* BeSr2Si2O7 in P-421m: ML-r2SCAN shifted to the HSE06 gap constringence 74
* rubidium nickel trifluoride in P63/mmc: ML-r2SCAN+U P-wave velocity VP 4.58 km s⁻¹
* Sr3BiO3Cl3 in Pnma: ML-DFT-r2SCAN electron effective mass along c 8.4 m₀
* AgWRh2 intermetallic in P4/mmm: ML-DFT-r2SCAN lowest plasmon energy ħω_pl 10.9 eV
* Sr2ZnPtGa6 in C2/m: ML-DFT-r2SCAN best-axis ρλ 17.4 ×10⁻¹⁶ Ω m²
* Ga2Ag2Au5 intermetallic in C2/m: ML-DFT-r2SCAN intensity reflection coefficient at 550 nm 72.3 %
* Mn2NiAuLa intermetallic in Amm2: ML-DFT-r2SCAN K/G 2.52
* copper beryllium silicide Cu3Be8Si in Immm: ML-DFT-r2SCAN density of states at the Fermi level with spin-orbit coupling 0.151 per eV per atom